# ML estimates (not simulated directly)

Q: What does ML-r2SCAN meta-GGA give for Ca2Y4V2Ge2O13 [Pnma, #62]?
A: The energy of formation is -3.06 eV/atom.

Task: estimate the ML-r2SCAN meta-GGA result for CaAgCuCl4 [P21/c].
Answer: energy of formation -1.51 eV/atom

Task: estimate the ML-r2SCAN meta-GGA result for Rb4Te3H8SN4O12 [Pbca].
Answer: energy of formation -1.07 eV/atom

Task: estimate the ML-r2SCAN meta-GGA result for La3O4(PO3) [P-1, #2].
Answer: energy of formation -3.48 eV/atom

Task: estimate the ML-r²SCAN+U result for Cu5SnO4(GdO3)2 [P2_1/c, #14].
Answer: energy of formation -1.83 eV/atom

Q: What does ML-r²SCAN+rVV10 give for ScSbS [I4/mmm]?
A: The energy of formation is -1.39 eV/atom.

Q: What does ML-r²SCAN+rVV10 give for KSb3S5 [P2_1/c, #14]?
A: The energy of formation is -0.56 eV/atom.

Q: What does ML-r2SCAN meta-GGA give for Y3Sc9Sn2Rh4 [Immm]?
A: The energy of formation is -0.68 eV/atom.

Task: estimate the ML-r2SCAN meta-GGA result for Y3Zn2AsPt6Au2 [C2/m, #12].
Answer: energy of formation -0.89 eV/atom

Task: estimate the ML-HSE06+D3 result for LiAuI4 [P21/c].
Answer: energy of formation -0.46 eV/atom

Q: What does ML-HSE06 hybrid DFT give for SnP4O12 [C2]?
A: The energy of formation is -2.09 eV/atom.

Task: estimate the ML-r2SCAN meta-GGA result for Na2AlNbO5 [Ima2, #46].
Answer: energy of formation -2.74 eV/atom